| compound | symmetry | case | method | impurity solution energy relative to its pure element [eV] |
|---|---|---|---|---|
| fcc palladium | - | dilute Pb dopant | ML-DFT-r2SCAN | -1.15 |
| indium (In) | No. 225 | dilute P dopant | ML-DFT-r2SCAN | 0.86 |
| ruthenium (Ru) | No. 194 | dilute Nb dopant | ML-DFT-r2SCAN | -0.55 |
| hafnium (Hf) | No. 194 | dilute Au dopant | ML-DFT-r2SCAN | -0.46 |
| erbium (Er) | No. 194 | dilute Ca dopant | ML-DFT-r2SCAN | 0.43 |
| iridium (Ir) | No. 194 | dilute Co dopant | ML-DFT-r2SCAN | 0.01 |
| δ-chromium | - | dilute Mn dopant | ML-DFT-r2SCAN | 0.53 |
| P | R-3m | dilute S solute | ML-r²SCAN+rVV10 | 0.25 |
| titanium (Ti) | No. 194 | dilute Cu dopant | ML-DFT-r2SCAN | 0.38 |
| Zr | P63/mmc | dilute Cr solute | ML-DFT-r2SCAN | 0.77 |
| thallium (Tl) | No. 139 | dilute Bi dopant | ML-DFT-r2SCAN | 0.14 |
| bcc gold | - | dilute Ga dopant | ML-DFT-r2SCAN | -0.25 |
| Ga | P63/mmc | dilute Zr solute | ML-DFT-r2SCAN | -1.13 |